# Machine-learning estimates for materials that may not exist (not first-principles results)

[ML-r2SCAN+U] KAg23Tl7InF48 [P1]: tensile modulus = 31 GPa
[ML-GW (G0W0 from r2SCAN)] barium iridium niobium oxide (Ba2IrNbO6) [Fm-3m]: estimated minimum direct band gap = 2.6 eV
[ML-r2SCAN+U] Cs3Cu4P12H36 [Cm]: magnetization M = 0.00 Bohr magnetons per atom
[ML-HSE06+SOC] In0.25Ga0.75As0.375P0.625/In0.875Ga0.125As0.625P0.375 heterojunction, coherently strained to (001)-oriented GaAs: estimated bandgap of In0.25Ga0.75As0.375P0.625 = 1.6 eV